Provenance: each value below was estimated by a machine-learned model emulating the named method, and none was calculated or measured. Some random noise has been added.

Checked the ML-estimated HSE06 hybrid DFT cumulative binding energy for a vacancy with two N and two C on neighbouring lattice sites in diamond cubic elemental silicon (#227) (remark: all defects neutral) and got about 6.56 eV.
The ML-estimated HSE06 hybrid DFT data give the binding energy (neutral defects, energy released on pairing) for Naᵢ–Oᵢ in zinc blende SiGe (chemically ordered alloy) as 0.88 eV.
What does ML-estimated HSE06 hybrid DFT give for the association energy (energy released on pairing) for neutral defects of the silver–oxygen complex (Ag_{i}–O_{i}) in diamond-cubic Ge? about 0.46 eV.
This section concerns Cd on Ge's site next to interstitial W in zinc-blende SiGe (F-43m, an ordered alloy), whose binding energy (positive if they attract) (between neutral defects) in ML-estimated HSE06 hybrid DFT is 1.8 eV.
Note on the hydrogen-selenium pair (H$_{i}$–Se$_{Ge}$) in Ge: association energy (neutral pair from neutral constituents, positive means attraction) with ML-estimated HSE06 hybrid DFT is about 1.7 eV.
Method: ML-estimated HSE06 hybrid DFT; property: binding energy (positive if they attract) (between neutral defects); structure: Hf at the Si position adjacent to interstitial C in zinc-blende Si0.5Ge0.5 (ordered alloy structure); value: 2.1 eV.
At the ML-estimated HSE06 hybrid DFT level, the total vacancy-dopant binding energy for the Be3InV complex in diamond-cubic Ge (No. 227) (remark: all defects neutral) is about 2.0 eV.
With exchange and correlation described by ML-estimated HSE06 hybrid DFT, the E_bind (energy released on pairing) for neutral defects for silver replacing germanium neighboring zirconium replacing silicon (Ag_Ge–Zr_Si) in zinc-blende SiGe (F-43m, No. 216, ordered alloy) is 1.33 eV.
In ML-estimated HSE06 hybrid DFT, the binding energy (neutral defects, energy released on pairing) associated with a pair made of gallium at the silicon position and nitrogen in an interstitial position in zinc-blende SiGe (ordered mixed crystal) is about 0.74 eV.
With exchange and correlation described by ML-estimated HSE06 hybrid DFT, the total binding energy (neutral cluster relative to all its separate neutral parts, positive if bound) for a vacancy with one In and one P on neighbouring lattice sites in Si is about 3.7 eV.
Turning to a nearest-neighbor Fe_Si–B_i pair in zincblende Si0.5Ge0.5 (an ordered alloy), the ML-estimated HSE06 hybrid DFT binding energy (positive if they attract) (between neutral defects) amounts to 3.2 eV.
The predicted Eb for neutral defects (isolated defects minus complex) for the nitrogen-antimony pair (N_Ge–Sb_Ge) in zinc-blende Si₀.₅Ge₀.₅ (F4̄3m, cubic, an ordered alloy), using ML-estimated HSE06 hybrid DFT, is 0.8 eV.
Based on ML-estimated HSE06 hybrid DFT, the E_b (neutral defects, positive means attraction) for phosphorus at the germanium position adjacent to a manganese interstitial defect (P_{Ge}–Mn_{i}) in zincblende SiGe (No. 216, an ordered alloy) is estimated at 0.6 eV.
With ML-estimated HSE06 hybrid DFT, the binding energy (positive if they attract) (between neutral defects) for the hafnium–boron complex (Hf_{Ge}–B_{Ge}) in Ge is 0.70 eV.
ML-estimated HSE06 hybrid DFT puts the stepwise interstitial binding energy for one chromium atom in an interstitial position added to a vacancy with three As on neighbouring lattice sites in Ge (remark: all defects neutral) at 2.5 eV.
With ML-estimated HSE06 hybrid DFT, the binding energy (positive if they attract) (between neutral defects) for a defect pair of a Na substitutional and a Sb substitutional in diamond cubic elemental silicon (Fd-3m) is 2.07 eV.
